Estimates, from a fitted model

Columns: ML-estimated index of refraction; ML-estimated bulk modulus [GPa]
FeHO5ScTm 2.11 145
Tl2SnBr6 (space group Fm-3m, no. 225) 2.09 17.3
KAg(CO)2 1.80 29.6
ZrBa3Ge2O9 1.90 101
Al2Ge4Sr3O14 (space group P321, no. 150) 1.74 108
ReK4NO4 1.69 29.1
CaH4VO6 1.74 47.1
NbNi2NdBa2O8 2.18 127